Estimated by a model fitted to DFT

crystal & method & remark & work of separation [J/m2] \\
\hline
Ge(100) grown on AlInAs$_{2}$(001) [zincblende (100)] & surrogate r2SCAN+rVV10 & - & 0.98 \\
TiAl$_{3}$(001) grown on BaSrTi$_{2}$O$_{6}$(110) [perovskite (100)] & surrogate r2SCAN+rVV10 & this method failed a lab check: work of separation & 2.64 \\